Estimates for ideal, clean interfaces

| Crystal | Functional | Remark | W_sep [J/m2] |
|---|---|---|---|
| tetragonal Ir3Si(101) grown on cubic Ir(111) | estimated r²SCAN+rVV10 | - | 5.21 |
| cubic NbIr3(110) grown on cubic Rh(110) | estimated r²SCAN+rVV10 | - | 6.79 |
| hexagonal Cr2AlC(0001) grown on cubic Pt(110) | estimated r²SCAN+rVV10 | - | 5.5 |
| Pm-3m Ti3AlC(100) on Im-3m Na(100) | estimated r²SCAN+rVV10 | - | 0.95 |
| cubic Sr3BiN(110) grown on orthorhombic OsAs2(010) | estimated r²SCAN+rVV10 | - | 0.99 |
| cubic TiRe(110) grown on tetragonal HfGeO4(112) | estimated r²SCAN+rVV10 | this method failed a lab check: work of separation | 3.14 |
| orthorhombic PtGe(011) grown on cubic PaN(111) | estimated r²SCAN+rVV10 | - | 3.69 |
| P42/mnm MnO2(110) on I-42d CuInS2(101) | estimated r²SCAN+rVV10 | - | 1.38 |
| P63/mmc RhTe(10-11) on P63/mmc NiSb(0001) | estimated r²SCAN+rVV10 | - | 2.65 |
| tetragonal BaNb7O9(001) grown on trigonal Ba5Ta4O15(0001) | estimated r²SCAN+rVV10 | this method failed a lab check: work of separation | 0.86 |
| tetragonal FePt(101) grown on cubic RbHgF3(110) | estimated r²SCAN+rVV10 | this method failed a lab check: work of separation | 1.41 |
| hexagonal NbGe2(0001) grown on cubic MgS(100) | estimated r²SCAN+rVV10 | this method failed a lab check: work of separation | 0.74 |
| Fm-3m Al(110) on P63/mmc MnAs(10-11) | estimated r²SCAN+rVV10 | - | 1.89 |
| hexagonal Li3As(0001) grown on monoclinic Ga4GeO8(20-1) | estimated r²SCAN+rVV10 | - | 0.8 |
| Pd(001) in contact with MoSi2(101) (molybdenum disilicide type) | estimated r²SCAN+rVV10 | this method has passed no lab check, and failed one on pairs that react | 4.43 |
| I4/mmm MoSi2(001) on Im-3m W(110) | estimated r²SCAN+rVV10 | - | 4.71 |
| cubic LaMg3(111) grown on rhombohedral Sr3P2O8(0001) | estimated r²SCAN+rVV10 | this method failed a lab check: work of separation | 1.03 |
| P63/mmc BN(0001) on P21/m HfSe3(001) | estimated r²SCAN+rVV10 | - | 0.3 |
| P6/mmm SrPd5(10-10) on Pm-3m SrMg(111) | estimated r²SCAN+rVV10 | - | 3.48 |
| hexagonal Mg(0001) grown on tetragonal TiAl(110) | estimated r²SCAN+rVV10 | - | 1.91 |
| Ce(001) in contact with TiO2(110) (rutile structure) | estimated r²SCAN+rVV10 | this method failed a lab check: a work of adhesion's change between two substrates | 2.82 |
| orthorhombic ZrSi2(021) grown on rhombohedral PdCoO2(01-15) | estimated r²SCAN+rVV10 | - | 3.4 |
| Cmcm Zr3AlN(021) on Fd-3m Ti2C(100) | estimated r²SCAN+rVV10 | - | 3.45 |
| Ni(001) on MoN(10−11) (δ-MoN structure) | estimated r²SCAN+rVV10 | this method has passed no lab check, and failed one on pairs that react | 3.77 |